Estimated by a model fitted to DFT

ordered Hf0.5Zr0.5O2 (space group Pc), oxygen–scandium complex (O_i–Sc_Hf), ordered arrangement of the alloy atoms
functional: ML-estimated HSE
binding energy (positive if they attract) (Sc_Hf(-1) + O_i(0) → Sc_Hf–O_i(-1)): 0.26 eV

monoclinic ZrO2 (space group P21/c), tantalum–niobium complex (Ta_Zr–Nb_Zr)
functional: ML-estimated HSE
remark: shallow levels aren't counted
transition level above valence band (+1/0): 4.23 eV

Si (space group Fd-3m), Au migration by the vacancy mechanism, diamond-cubic, on Si's site, paired with a vacancy of Si, charge -1
functional: ML-estimated r²SCAN
migration barrier: 1.46 eV

2H-MoS2 (space group P63/mmc), Lu on Mo's site next to a vacancy of Mo
functional: surrogate HSE
binding energy (positive if they attract) (Lu_Mo(-1) + v_Mo(0) → Lu_Mo–v_Mo(-1)): 1.11 eV

monoclinic HfO2, oxygen–copper complex (O_i–Cu_i)
functional: ML-HSE
binding energy (positive if they attract) (Cu_i(-1) + O_i(-2) → Cu_i–O_i(-3)): 0.13 eV

β-Si3N4, rhenium–carbon complex (Re_Si–C_N)
functional: estimated HSE
binding energy (positive if they attract) (Fermi level at the valence band's top): -0.75 eV

A-type La2O3, nickel–nitrogen complex (Ni_i–N_O)
functional: ML-predicted HSE
remark: shallow levels aren't counted
transition level below conduction band (+6/+5): 4.08 eV

SiC (space group F-43m), migration of the Fe_Si–Va_Si pair, 3C, charge state 0
functional: estimated HSE
migration barrier: 5.44 eV

wurtzite GaN, barium–boron complex (Ba_Ga–B_Ga)
functional: ML-estimated HSE
binding energy (positive if they attract) (B_Ga(0) + Ba_Ga(0) → B_Ga–Ba_Ga(0)): 1.18 eV

TiSrO3 (space group I4/mcm), H_i migration, tetragonal, charge state -1
functional: surrogate HSE
migration barrier: 0.92 eV

alpha-quartz SiO2 (space group P3221), sodium–phosphorus complex (Na_i–P_Si)
functional: ML-HSE
binding energy (positive if they attract) (P_Si(+1) + Na_i(+1) → P_Si–Na_i(+2)): -1.29 eV

cubic diamond (C), tellurium–magnesium complex (Te_C–Mg_C)
functional: ML-HSE
binding energy (positive if they attract) (between neutral defects): 6.77 eV

TaLiO3 (space group R3c), Hf_i migration, rhombohedral, charge state +4
functional: ML-estimated r²SCAN
migration barrier: 3.36 eV

CaF2 (space group Fm-3m), Na on Ca's site next to interstitial N
functional: estimated HSE
binding energy (positive if they attract) (Na_Ca(0) + N_i(+3) → Na_Ca–N_i(+3)): 1.22 eV

bixbyite In2O3 (space group Ia-3), interstitial Na next to interstitial O
functional: ML-HSE
binding energy (positive if they attract) (Fermi level at the host's own trapped hole's level): -0.74 eV

wurtzite ZnO (space group P63mc), chlorine–carbon complex (Cl_O–C_Zn)
functional: ML-estimated HSE
remark: shallow levels aren't counted
transition level below conduction band (+3/+1): 1.05 eV

cubic GaAs, carbon–tellurium complex (C_i–Te_As)
functional: ML-estimated HSE
remark: shallow levels aren't counted
transition level above valence band (0/-1): 1.29 eV

cubic ZnS, silicon–silicon complex (Si_Zn–Si_Zn)
functional: surrogate HSE
binding energy (positive if they attract) (between neutral defects): 0.48 eV

ZrSiO4 (space group I41/amd), As migration by the interstitial mechanism, zircon-type, charge -1
functional: ML-estimated r²SCAN
migration barrier: 0.62 eV

rutile TiO2 (space group P42/mnm), Ge on Ti's site next to Mg on Ti's site
functional: surrogate HSE
binding energy (positive if they attract) (between neutral defects): 0.17 eV

BN (space group F-43m), Zr on B's site next to interstitial Li
functional: ML-HSE
remark: shallow levels aren't counted
transition level below conduction band (0/-1): 0.17 eV

zinc-blende Si0.5Ge0.5 (space group F-43m), zinc–oxygen complex (Zn_Ge–O_Ge), ordered arrangement of the alloy atoms
functional: surrogate HSE
binding energy (positive if they attract) (Fermi level at the valence band's top): 1.37 eV

rock-salt MgO, phosphorus–carbon complex (P_Mg–C_Mg)
functional: ML-predicted HSE
remark: shallow levels aren't counted
transition level below conduction band (+1/0): 1.87 eV

wurtzite AlN (space group P63mc), potassium–scandium complex (K_i–Sc_Al)
functional: estimated HSE
binding energy (positive if they attract) (Sc_Al(0) + K_i(+1) → Sc_Al–K_i(+1)): 0.18 eV

sapphire (Al2O3), lithium–iron complex (Li_i–Fe_Al)
functional: ML-HSE
remark: shallow levels aren't counted
transition level above valence band (+2/+1): 0.7 eV

CdTe (space group F-43m), Ge_i migration, zinc-blende, charge state +4
functional: ML-estimated r²SCAN
migration barrier: 1.22 eV

beta-Ga2O3 (space group C2/m), yttrium–sulfur complex (Y_Ga–S_O)
functional: estimated HSE
binding energy (positive if they attract) (between neutral defects): -0.36 eV

tungstenite (WS2) (space group P63/mmc), vacancy–tungsten complex (Va_S–W_S)
functional: surrogate HSE
binding energy (positive if they attract) (between neutral defects): 0.23 eV

ceria (CeO2) (space group Fm-3m), interstitial Fe next to interstitial Fe
functional: surrogate HSE
binding energy (positive if they attract) (Fermi level at mid-gap): 0.12 eV

B3 AlAs, vanadium at an interstitial site neighboring substitutional carbon on the arsenic site
functional: surrogate HSE
binding energy (positive if they attract) (Fermi level at mid-gap): 0.78 eV

InGaZnO4 (space group P2/m), N on O's site next to S on O's site, an ordered alloy
functional: ML-predicted HSE
binding energy (positive if they attract) (between neutral defects): 0.05 eV